Calculated results with some random noise added

| compound | symmetry | system | theory | remark | result |
|---|---|---|---|---|---|
| diamond cubic Si | Fd$\bar{3}$m | sulfur-vacancy complex | approximate HSE06 hybrid DFT | - | E$_{bind}$ (Fermi energy at the valence band edge, energy cost of separating the pair) 1.97 eV |
| m-ZrO$_{2}$ | - | carbon on the oxygen site paired with germanium on the zirconium site | approximate HSE06 hybrid DFT | - | E$_{bind}$ (neutral defects, energy cost of separating the pair) 2.14 eV |
| zinc-blende InP | F$\bar{4}$3m | cadmium on the indium site paired with selenium on the phosphorus site | approximate HSE06 hybrid DFT | - | E$_{bind}$ (neutral defects, energy cost of separating the pair) 1.64 eV |
| GaN | P63mc | Be migration by the interstitial mechanism, wurtzite, charge +2 | approximate HSE06 hybrid DFT | - | ΔE$_{m}$ for migration in the (0 0 1) plane 0.85 eV |
| o-HfO$_{2}$ | Pca2$_{1}$ | titanium on the hafnium site paired with a hydrogen interstitial defect | approximate HSE06 hybrid DFT | some electrons of Ti_Hf–H_i(-6) may be the host's own; Ti_Hf–H_i(-6) may not be converged | (3-/6-) transition level above the valence band 5.72 eV |
| low quartz (SiO$_{2}$) | - | carbon on the oxygen site paired with nitrogen on the oxygen site | approximate HSE06 hybrid DFT | C_O–N_O(-1) has rearranged away from the named sites; C_O–N_O(-1) may not be converged | E$_{bind}$ ((C$_{\mathrm{O}}$-N$_{\mathrm{O}}$)′ from C$_{\mathrm{O}}^{×}$ + N$_{\mathrm{O}}$′, energy cost of separating the pair) 1.25 eV |
| In2O3 | Ia-3 | La migration by the vacancy mechanism, bixbyite, on In's site, paired with a vacancy of In, charge -3 | approximate r2SCAN meta-GGA | - | migration energy (E$_{m}$) for three-dimensional transport 2.93 eV |
| rutile SnO$_{2}$ | - | interstitial tantalum diffusion, +5 charge state | approximate r2SCAN meta-GGA | r2SCAN's barrier changed by -0.42 eV from the smaller supercell to the larger, so it may not be converged in the cell's size; The lowest form's or the saddle's largest moves, in the smaller cell and then in HSE06, add up to over 0.8 Å, so HSE06's value is less sure | [1 0 0] migration barrier 1.02 eV |